Read every value below as a machine-learned estimate of what the stated method would give, not as a calculation or measurement. Some random noise has been added.

Modelling Bi at a site normally held by Si in the first coordination shell of Mo substituting for Si in Si (Fd-3m) with ML-predicted HSE06, one finds that the association energy (energy released on pairing, with all species neutral) is 1.78 eV.
In the case of Cu(111) in contact with TaN(11-20) (ε-TaN structure) across an interface containing S at 7.7 atoms per nm² (remark: this method has passed no lab check, and failed one on pairs that react), the relaxed adhesion energy (work per area to split the interface, minimized over which surface keeps the impurity) from ML-predicted r2SCAN+rVV10 is about 0.3 J/m2.
This section concerns one N atom in place of a host Si atom and the Cd-on-Ge substitution side by side in SiGe, ordered as zinc blende (the real alloy is random), whose binding energy (cost of moving the two defects far apart, all species neutral) in ML-predicted HSE06 is 2.21 eV.
The table lists the ML-predicted r2SCAN work of adhesion (energy per area to part the interface into relaxed surfaces, leaving the impurity where the energy is lower) for the Ir(111)-on-wurtzite-type ZnO(10-10) interface carrying 1.4e15 Ti atoms per square centimetre (remark: not checked against measurements) as about 3.0 J/m2.
In the case of the RuAl(110)/rock salt-type VC(001) boundary decorated with B at 0.17 monolayer coverage (remark: this method has passed no lab check, and failed one on pairs that react), the interfacial work of separation (both surfaces relaxed, impurity retained by the one that binds it more strongly) from ML-predicted r2SCAN+rVV10 is 3.2 J/m².
For reference, the ML-predicted r2SCAN+rVV10 work of separation (relaxed separated slabs minus the joined interface, per unit area, with the impurity on its preferred side) for In(101) deposited over B at an areal density of 4.5 nm^-2 on baddeleyite-type ZrO2(001) (remark: this method failed a lab check: a work of adhesion's change between two substrates) is 0.41 J/m2.
The entry for Pt(001) bonded to X1 oxyorthosilicate-type La2SiO5(100) with S at a coverage of 1/3 ML in between (remark: not checked against measurements) records the ML-predicted r2SCAN work of separation as 0.46 J/m2.
Based on ML-predicted r2SCAN, the segregation energy (negative when the best interface site is more stable than a site inside the semiconductor) for the Se-on-Si substitution at the SiGe(001) face beneath a layer of amorphous Ti0.8Si0.2O2 (remark: an idealized interface; a learned potential made the glass) is estimated at -1.23 eV.
Here the pair stabilization energy (energy saved by combining two neutral defects into a neutral complex) for one Co atom in an interstitial position in the first coordination shell of a vacant lattice site in germanium is given by ML-predicted HSE06 as 3.2 eV.
